Estimates from a network trained on simulations (not first-principles results).

Calculations on C12H7BrN2O2Se (P-1) with ML-r2SCAN+rVV10 shifted to the HSE06 gap yield an absorption coefficient at 589 nm from direct transitions of 0 per μm.
Calculations on C18H15F3O2S2 (P-42m) with ML-r2SCAN+rVV10 shifted to the HSE06 gap yield an absorption coefficient at 589 nm from direct transitions of 0 per μm.
With ML-r2SCAN shifted to the HSE06 gap, we obtain for KRbSm2O4 (P1) an absorption coefficient at 589 nm from direct transitions of 0 per μm.
With ML-r2SCAN+U+rVV10 shifted to the HSE06 gap, we obtain for CoH5 (R3) an absorption coefficient at 589 nm from direct transitions of 0 per μm.
Calculations on Rb2PaI2Br4 (I4/mmm) with ML-r2SCAN+rVV10 shifted to the HSE06 gap yield an absorption coefficient at 589 nm from direct transitions of 0 per μm.
With ML-r2SCAN shifted to the HSE06 gap, we obtain for BaLa2F8 (P4/mmm) an absorption coefficient at 589 nm from direct transitions of 0 per μm.
Calculations on Be5CuS3O3 (Cc) with ML-r2SCAN shifted to the HSE06 gap yield an absorption coefficient at 589 nm from direct transitions of 6 per μm.
With ML-r2SCAN+rVV10 shifted to the HSE06 gap, we obtain for C6H6N2O5 (P-1) an absorption coefficient at 589 nm from direct transitions of 0 per μm.
With ML-r2SCAN+rVV10 shifted to the HSE06 gap, we obtain for C11H14ClKN4S2Si (C2/m) an absorption coefficient at 589 nm from direct transitions of 0 per μm.
Calculations on CsSb(CO3)2 (C2/c) with ML-r2SCAN shifted to the HSE06 gap yield an absorption coefficient at 589 nm from direct transitions of 0 per μm.
Calculations on KAg2TaTe4 (Ama2) with ML-r2SCAN+rVV10 shifted to the HSE06 gap yield an absorption coefficient at 589 nm from direct transitions of 2 per μm.
Calculations on TmPm2O4Cl (P4/mmm) with ML-r2SCAN shifted to the HSE06 gap yield an absorption coefficient at 589 nm from direct transitions of 0 per μm.
With ML-r2SCAN shifted to the HSE06 gap, we obtain for SrBe4Ni2Ge2O12 (P2/c) an absorption coefficient at 589 nm from direct transitions of 0 per μm.
Calculations on Ca3SiO (P63/mmc) with ML-r2SCAN+rVV10 shifted to the HSE06 gap yield an absorption coefficient at 589 nm from direct transitions of 29 per μm.
Calculations on Rb4CdW2O6F6 (R-3m) with ML-r2SCAN+rVV10 shifted to the HSE06 gap yield an absorption coefficient at 589 nm from direct transitions of 0 per μm.
Calculations on Rb2Ti(ClO3)6 (R-3) with ML-r2SCAN shifted to the HSE06 gap yield an absorption coefficient at 589 nm from direct transitions of 0 per μm.
With ML-r2SCAN+rVV10 shifted to the HSE06 gap, we obtain for Ag6TaNbS8 (P-4m2) an absorption coefficient at 589 nm from direct transitions of 0 per μm.
Calculations on KSc3O5 (P-6m2) with ML-r2SCAN shifted to the HSE06 gap yield an absorption coefficient at 589 nm from direct transitions of 0 per μm.
Calculations on LaBiMn2O6 (P2) with ML-r2SCAN+U shifted to the HSE06 gap yield an absorption coefficient at 589 nm from direct transitions of 11 per μm.
With ML-r2SCAN shifted to the HSE06 gap, we obtain for Cr4B6Pb2O23 (C2/m) an absorption coefficient at 589 nm from direct transitions of 0 per μm.
Calculations on Mg2SSe (P2/m) with ML-r2SCAN+rVV10 shifted to the HSE06 gap yield an absorption coefficient at 589 nm from direct transitions of 0 per μm.
Calculations on Li3Ca2UTe6 (C2/m) with ML-r2SCAN+rVV10 shifted to the HSE06 gap yield an absorption coefficient at 589 nm from direct transitions of 16 per μm.
With ML-r2SCAN+rVV10 shifted to the HSE06 gap, we obtain for C16H20N2 (P21/c) an absorption coefficient at 589 nm from direct transitions of 0 per μm.
With ML-r2SCAN shifted to the HSE06 gap, we obtain for Hf2Pt2GaBi (P3) an absorption coefficient at 589 nm from direct transitions of 30 per μm.